Calculated results with some random noise added

According to approximate HSE06, La substituting for Zr as a nearest neighbour of substitutional La on the Zr site in HfZrO4 (Pc) (an ordered alloy) (remark: La_Zr–La_Zr(0) has rearranged away from the named sites; the host may rearrange around La_Zr–La_Zr(0)) has a E(0/-2) − E_VBM of 1.34 eV.
At the approximate HSE06 level, S replacing an O atom beside substitutional Ge on the Si sublattice in α-quartz SiO2 (remark: the host may rearrange around Ge_Si–S_O(-2)) shows a ε(-1/-2) above the valence band maximum of 6.84 eV.
At the approximate HSE06 level, the first-neighbour pair formed by Be occupying one Si site and Al at a site normally held by Si in 4H-SiC shows a transition level for 0/-1 relative to the VBM of -0.07 eV.
At the approximate HSE06 level, Mg on the B site next to S replacing a N atom in cubic BN shows an energy of the +1/0 transition above the valence band top of 0.18 eV.
According to approximate HSE06, In occupying one Hf site with an empty O lattice site as its nearest neighbour in monoclinic HfO2 (P21/c) has an energy of the -1/-2 transition above the valence band top of 5.6 eV.
At the approximate HSE06 level, one N atom in place of a host O atom and an empty O lattice site side by side in rock-salt MgO (remark: N_O–v_O(+5) may not be converged) shows a +5/+2 level, VBM-referenced of -0.04 eV.
According to approximate HSE06, La replacing a Hf atom in hafnon, HfSiO4 has a ε(+1/0) above the valence band maximum of 0.61 eV.
According to approximate HSE06, the H_i defect adjacent to the Si monovacancy in diamond cubic Si (Fd-3m) has a E(0/-1) − E_VBM of 1.08 eV.
According to approximate HSE06, a single O vacancy paired with the F_O substitutional defect at nearest-neighbour distance in corundum (Al2O3) has a ε(+1/0) − E_V of 6.91 eV.
At the approximate HSE06 level, substitutional F on the O sublattice next to N on the O site in A-type La2O3 (remark: F_O–N_O(+3) has rearranged away from the named sites; the host may rearrange around F_O–N_O(+3); F_O–N_O(+2) has rearranged away from the named sites; the host may rearrange around F_O–N_O(+2)) shows a transition level above valence band (+3/+2) of 2.41 eV.
According to approximate HSE06, Cl occupying one O site next to substitutional Al on the Zr site in monoclinic ZrO2 (remark: the host may rearrange around Al_Zr–Cl_O(+4)) has a ε(+4/0) − E_V of 0.57 eV.
At the approximate HSE06 level, the 1NN complex of a single H interstitial with the H interstitial in C (Fd-3m) (remark: at or just beyond a band edge in HSE06) shows a ε(+2/0) − E_V of -0.73 eV.
At the approximate HSE06 level, a complex of Al in place of one Ga atom and an extra, interstitial Ga atom in wurtzite GaN (remark: Al_Ga–Ga_i(+3) has rearranged away from the named sites; the host may rearrange around Al_Ga–Ga_i(+1)) shows a ε(+3/+1) referenced to the valence band edge of 2.44 eV.
According to approximate HSE06, B on Si's site next to C on N's site in sinoite (Si2N2O) (remark: B_Si–C_N can rearrange into a lower defect) has an energy of the 0/-1 transition above the valence band top of 1.98 eV.